CaGa2O(BO3)2 (R32) was studied in ML-DFT-r2SCAN, where its electron density of states mass equals 0.53 m_e.